Machine-learning estimates, not calculations

Within ML-HSE06, the Li interstitial in the first coordination shell of one Nb atom in place of a host Ti atom in rutile (TiO2) is found to have an energy released by the reaction Nb_Ti(0) + Li_i(+1) → Nb_Ti–Li_i(+1) of -0.04 eV.
Within ML-predicted HSE06, N on the O sublattice directly beside Cl at an interstitial site in theta-Al2O3 is found to have a binding energy of the pair in charge state +2 of 0.86 eV.
Within ML-HSE06, a complex of substitutional Mg on the Ga sublattice and Sr at a Ga site in β-Ga2O3 (remark: shallow levels aren't counted) is found to have a thermodynamic charge transition level (+1/0) from the valence band of 0.7 eV.
Within surrogate HSE06, the first-neighbour pair formed by a single Cl atom replacing N and substitutional Zr on the Ga site in wurtzite GaN (space group P63mc) is found to have a stabilization energy of the pair in Cl_N(+2) + Zr_Ga(+1) → Cl_N–Zr_Ga(+3) of -1.06 eV.
Within ML-HSE06, a complex of a P atom occupying a Ge site and interstitial C in alpha-quartz GeO2 is found to have a charge-conserving binding energy for P_Ge(+1) + C_i(0) → P_Ge–C_i(+1) of 0.96 eV.
Ga on the B sublattice in the first coordination shell of Sb occupying one B site in h-BN (space group P63/mmc) was studied in ML-HSE06, where its fixed-charge binding energy for Ga_B(0) + Sb_B(0) → Ga_B–Sb_B(0) equals 0.33 eV.
Within surrogate HSE06, Ca on Cu's site next to Si on O's site in cuprite Cu2O (remark: shallow levels aren't counted) is found to have a thermodynamic charge transition level (+1/-1) from the valence band of 1.78 eV.
The Re_Ti-Ta_Sr complex in tetragonal SrTiO3 (space group I4/mcm) was studied in surrogate HSE06, where its binding energy (positive if they attract) (Re_Ti(+2) + Ta_Sr(+3) → Re_Ti–Ta_Sr(+5)) equals -0.12 eV.
Within ML-estimated HSE06, the Ag-on-In substitution in the first coordination shell of Be on the Ga sublattice in InGaZnO4 (space group P2/m) (an ordered alloy) (remark: shallow levels aren't counted) is found to have a thermodynamic -2/-3 level above the valence band of 1.89 eV.
Within ML-estimated r2SCAN, B on Ca moving with a neighbouring V_Ca in charge state -1 in fluorite CaF2 is found to have a migration barrier of 1.49 eV.
Within ML-estimated HSE06, Lu on Si's site next to a vacancy of Si in β-Si3N4 is found to have a neutral complex dissociation energy of 2.45 eV.
Within ML-predicted r2SCAN, Au on interstitial sites with charge +1 in WSe2 (space group P63/mmc) (bulk 2H) is found to have an energy barrier for diffusion (excluding formation) of 0.79 eV.
A complex of the C_i defect and Fe on the La sublattice at nearest-neighbour separation in hexagonal La2O3 was studied in ML-HSE06, where its binding energy (positive if they attract) (between neutral defects) equals 1.86 eV.
Within ML-predicted HSE06, a P atom occupying a N site next to Sr substituting for Al in wurtzite AlN (space group P63mc) (remark: shallow levels aren't counted) is found to have an energy of the +3/+2 transition above the valence band top of 1.02 eV.
Within surrogate HSE06, arsenic at a silicon site next to interstitial beryllium in 4H-SiC is found to have a binding energy (positive if they attract) (As_Si(+1) + Be_i(0) → As_Si–Be_i(+1)) of 0.23 eV.
Within ML-HSE06, N on As moving with a neighbouring V_As [+1] in AlAs (space group F-43m) (zinc-blende) is found to have a rate-limiting migration barrier of 3.07 eV.
Within estimated HSE06, a N atom occupying an O site beside As on the Sc site in bixbyite Sc2O3 is found to have an energy lowering upon pairing, As_Sc(0) + N_O(-1) → As_Sc–N_O(-1) of 0.91 eV.
The In-on-Sn substitution immediately neighbouring Cu substituting for Sn in rutile SnO2 was studied in ML-HSE06 (remark: shallow levels aren't counted), where its -2/-3 level relative to the VBM equals 2.05 eV.
A Li atom occupying a Zn site paired with a Sc atom occupying a Zn site in zinc-blende ZnTe was studied in ML-HSE06, where its complex binding energy, Li_Zn(-1) + Sc_Zn(+1) → Li_Zn–Sc_Zn(0) equals 0.37 eV.
Within estimated HSE06, the Cr_i defect adjacent to substitutional As on the In site in zinc-blende InP (space group F-43m) is found to have a charge-neutral pair binding energy of 0.8 eV.
Antimony replacing a zinc atom paired with a V_S vacancy in zinc-blende ZnS was studied in ML-predicted HSE06, where its charge-conserving binding energy for Sb_Zn(+1) + v_S(+2) → Sb_Zn–v_S(+3) equals -0.82 eV.
An Ag dopant on a Hf site next to an interstitial vanadium atom in monoclinic hafnium(IV) oxide (space group P2₁/c) was studied in ML-estimated hybrid DFT (HSE06), where its binding energy (positive if they attract) (Ag_Hf(-3) + vanadium_i(0) → Ag_Hf–vanadium_i(-3)) equals 0.77 eV.
Ni_i in the +2 charge state in zinc-blende GaSb was studied in surrogate r2SCAN, where its migration barrier equals 0.53 eV.
Within ML-HSE06, a nearest-neighbor pair of Mg replacing a Zr atom and Mg replacing a Si atom in zircon, ZrSiO4 is found to have a binding energy of the pair in charge state +1 of 1.48 eV.
Within ML-estimated HSE06, a nearest-neighbor pair of a F_i interstitial and the silicon vacancy in α-quartz SiO2 is found to have a fixed-charge binding energy (q = +1) of 2.89 eV.
Within estimated r2SCAN, Zr migration by the interstitial mechanism in LaAlO3 (space group R-3c) (rhombohedral, charge +2) is found to have a long-range migration barrier of 1.68 eV.
Within ML-estimated HSE06, O substituting for C paired with a single Se atom replacing C at nearest-neighbour distance in cubic diamond (C) (remark: shallow levels aren't counted) is found to have a +1/0 level relative to the VBM of 2.27 eV.
Within estimated r2SCAN, Y-site P with an adjacent Y vacancy in charge state -1 in Y2O3 (space group Ia-3) (bixbyite) is found to have a kinetic barrier to long-range diffusion of 3.05 eV.
Within ML-predicted HSE06, a nearest-neighbor pair of P on the Zn site and a Na_Zn substitution in wurtzite ZnO (remark: shallow levels aren't counted) is found to have a distance of the +2/0 level below the conduction band of 0.36 eV.
The nearest-neighbour pair of Re on the Ga sublattice and Cu on the Ga sublattice in zinc-blende GaAs was studied in ML-HSE06, where its neutral-state association energy equals 1.32 eV.
The Pt_N-V_N pair in ZrN (rock-salt) was studied in ML-estimated r2SCAN, where its rate-limiting migration barrier equals 3.78 eV.
Within ML-HSE06, the P-on-Si substitution adjacent to the K_Si substitutional defect in hafnon (HfSiO4) is found to have a binding energy of the +3 complex of -0.2 eV.